Surrogate-model predictions

{"compound": "Ta₂Si(112) grown on V₆Si₅(110)", "method": "surrogate r2SCAN+rVV10", "ideal work of separation [J/m2]": 4.34}
{"compound": "P63/mmc PtSn(10-11) on P4/mmm FePd(101)", "method": "surrogate r2SCAN+rVV10", "ideal work of separation [J/m2]": 2.68}
{"compound": "TiO₂(110) [P4₂/mnm] grown on NdCuS₂(001)", "method": "surrogate r2SCAN+rVV10", "ideal work of separation [J/m2]": 0.8}
{"compound": "TiTe₂(0001) grown on CuSe₂(001)", "method": "surrogate r2SCAN+rVV10", "ideal work of separation [J/m2]": 0.3}
{"compound": "Li₃TaO₄(001) grown on AlSb(100)", "method": "surrogate r2SCAN+rVV10", "ideal work of separation [J/m2]": 1.23}
{"compound": "YPd₃(111) grown on Ba₂MgWO₆(111)", "method": "surrogate r2SCAN+rVV10", "remark": "this method failed a lab check: work of separation", "ideal work of separation [J/m2]": 2.25}
{"compound": "Fd-3m Si(110) on P-3m1 BaMg2P2(0001)", "method": "surrogate r2SCAN+rVV10", "ideal work of separation [J/m2]": 1.17}
{"compound": "CuBr(110) grown on Ge₂ON₂(110)", "method": "surrogate r2SCAN+rVV10", "ideal work of separation [J/m2]": 0.79}
{"compound": "LaCu₂(0001) grown on Ag(100)", "method": "surrogate r2SCAN+rVV10", "ideal work of separation [J/m2]": 2.17}
{"compound": "PrOCl(001) grown on KZnF₃(100)", "method": "surrogate r2SCAN+rVV10", "ideal work of separation [J/m2]": 0.59}
{"compound": "PtGe₂(110) grown on Bi₄Se₃(0001)", "method": "surrogate r2SCAN+rVV10", "ideal work of separation [J/m2]": 0.5}
{"compound": "CoGe(001) grown on CuAlTe₂(103)", "method": "surrogate r2SCAN+rVV10", "remark": "this method failed a lab check: work of separation", "ideal work of separation [J/m2]": 2.07}
{"compound": "Sm₂O₂S(0001) grown on ZnSiO₃(100)", "method": "surrogate r2SCAN+rVV10", "ideal work of separation [J/m2]": 1.22}
{"compound": "RuAl(110) grown on Ga(111)", "method": "surrogate r2SCAN+rVV10", "ideal work of separation [J/m2]": 3.36}
{"compound": "Pd₃Sn(110) grown on Cu₃TaS₄(110)", "method": "surrogate r2SCAN+rVV10", "remark": "this method failed a lab check: work of separation", "ideal work of separation [J/m2]": 1.46}
{"compound": "Ir₂P(100) grown on Na₂S₅(011)", "method": "surrogate r2SCAN+rVV10", "remark": "this method failed a lab check: work of separation", "ideal work of separation [J/m2]": 1.9}
{"compound": "P4/nmm PaAs2(001) on P63/mmc Pt2Si3(0001)", "method": "surrogate r2SCAN+rVV10", "ideal work of separation [J/m2]": 1.6}
{"compound": "YbSi₂(112̄0) grown on TaAs(101)", "method": "surrogate r2SCAN+rVV10", "ideal work of separation [J/m2]": 2.26}
{"compound": "Bi(0001) grown on TiNb₃O₆(101̄1)", "method": "surrogate r2SCAN+rVV10", "remark": "this method failed a lab check: work of separation", "ideal work of separation [J/m2]": 0.47}
{"compound": "interface between AgMg(110) and orthorhombic perovskite-type LaInO₃(001)", "method": "surrogate r2SCAN+rVV10", "remark": "this method failed a lab check: a work of adhesion's change between two substrates", "ideal work of separation [J/m2]": 1.76}
{"compound": "Au(100) grown on CaCrO₄(101)", "method": "surrogate r2SCAN+rVV10", "remark": "this method failed a lab check: work of separation", "ideal work of separation [J/m2]": 0.6}
{"compound": "BeTe(111)B grown on SrMg₂Bi₂(0001)", "method": "surrogate r2SCAN+rVV10", "ideal work of separation [J/m2]": 0.84}
{"compound": "body-centered cubic W(110) grown on BaAg₅(0001)", "method": "surrogate r2SCAN+rVV10", "ideal work of separation [J/m2]": 2.89}
{"compound": "Na(100) grown on NbSe₂(0001)", "method": "surrogate r2SCAN+rVV10", "ideal work of separation [J/m2]": 1.35}
{"compound": "P63/mmc PtSn(10-10) on R-3m NaHoS2(10-14)", "method": "surrogate r2SCAN+rVV10", "remark": "this method failed a lab check: work of separation", "ideal work of separation [J/m2]": 0.79}
{"compound": "InP(110) grown on GaSb(110)", "method": "surrogate r2SCAN+rVV10", "ideal work of separation [J/m2]": 1.51}
{"compound": "Re(0001) grown on hexagonal BN(0001)", "method": "surrogate r2SCAN+rVV10", "remark": "this method failed a lab check: work of separation", "ideal work of separation [J/m2]": 0.69}
{"compound": "Cd(0001) grown on hexagonal MoTe₂(0001)", "method": "surrogate r2SCAN+rVV10", "remark": "this method failed a lab check: work of separation", "ideal work of separation [J/m2]": 0.5}
{"compound": "Fd-3m LiZn(110) on P63/mmc BaAgP(10-10)", "method": "surrogate r2SCAN+rVV10", "remark": "this method failed a lab check: work of separation", "ideal work of separation [J/m2]": 0.97}
{"compound": "Nb₃Al₂C(110) grown on ZrTe₃(001)", "method": "surrogate r2SCAN+rVV10", "ideal work of separation [J/m2]": 1.63}
{"compound": "NiSi(001) grown on PdCoO₂(011̄5)", "method": "surrogate r2SCAN+rVV10", "ideal work of separation [J/m2]": 3.36}
{"compound": "RhSi(110) grown on Ca(100)", "method": "surrogate r2SCAN+rVV10", "ideal work of separation [J/m2]": 2.37}